amorphous Ti61Nb34Ta5 oxide | ML-DFT-r2SCAN (remark: a learned potential made the glass) | static dielectric constant: 28.6
Cu₃TaS₄ (P4̄3m), Taᵢ defect | ML-DFT-HSE06 (remark: further charges may be stable) | acceptor level (−/0) above Ev: 2.46 eV
Si16C17 (P31m) | ML-DFT-r2SCAN (remark: without LO-TO splitting) | highest-frequency Γ mode without LO–TO splitting: 985 cm-1
amorphous La43Zr42Si15 oxide | ML-DFT-r2SCAN (remark: a learned potential made the glass) | static dielectric constant: 21.2
amorphous Zn₂₃.₅Ge₁₂.₄W₄O₆₀.₂ | ML-r²SCAN+rVV10 (remark: a learned potential made the glass) | mass density: 5.39 g/cm^3
CuHgSeCl (P-6), Hg on Cl's site, in the growth that favours it most | ML-r²SCAN with HSE06 band edges (remark: further charges may be stable) | formation energy ΔEf with the Fermi level at the center of the bandgap: 0.98 eV
amorphous Fe50Ni30P20 | ML-DFT-r2SCAN (remark: a learned potential made the glass) | mass density: 7.49 g/cm^3
CsLu₃Tl₂Fe₃Se₉ (C2/c) | ML-DFT-HSE06 | predicted Eg: 1.92 eV
1L-WSi₂N₄/Ag (100) interface | ML-r²SCAN+rVV10 with HSE06 band edges (remark: this method failed a lab check) | n-type SBH: 0.61 eV
Nb₃Ga₂/AlAs (001) Schottky junction | ML-r²SCAN with HSE06 band edges (remark: this method failed a lab check) | n-type SBH: 0.81 eV
BaSnO₃/KNb₀.₂₅Ta₀.₇₅O₃ (substrate: SrZr₀.₅Ti₀.₅O₃(001)) | an ML model of a dielectric-dependent hybrid+SOC (remark: this method failed a lab check) | conduction band offset Ec(KTa₀.₇₅Nb₀.₂₅O₃) − Ec(BaSnO₃): 0.35 eV
Ca₄Ti₃O₁₀ (I4/mmm) | ML-DFT-r2SCAN | ε∞ (r2SCAN): 5.10